# Machine-learning estimates

Within ML-DFT-r2SCAN, MgIr5Si3 [Cmcm] is found to have a K0 of 231 GPa.
Within ML-DFT-r2SCAN, As8P4Se3 [C2/m] is found to have a K0 of 19 GPa.
NPZr3 [Cmcm] was studied in ML-DFT-r2SCAN, where its K0 equals 180 GPa.
In3La2PtRh2 [Amm2] was studied in ML-DFT-r2SCAN, where its K0 equals 97 GPa.
Au5Cd2In5 [Pna21] was studied in ML-DFT-r2SCAN, where its K0 equals 79 GPa.
K2In3Cu9Pd2 [R3] was studied in ML-r2SCAN+rVV10, where its K0 equals 62 GPa.
Al8Fe14Ge2Si3 [Pmmn] was studied in ML-DFT-r2SCAN, where its K0 equals 138 GPa.
CaF4Sr [R-3m] was studied in ML-DFT-r2SCAN, where its K0 equals 82 GPa.
Within ML-r2SCAN+rVV10, AuSb3Se6 [P2_1/m] is found to have a K0 of 30 GPa.
Within ML-r2SCAN+rVV10, Sm2CoGaO6 [R-3] is found to have a K0 of 210 GPa.
Within ML-DFT-r2SCAN, S2Sc3Se [P-3m1] is found to have a K0 of 101 GPa.
Within ML-DFT-r2SCAN, C2Hf5 [R-3m] is found to have a K0 of 141 GPa.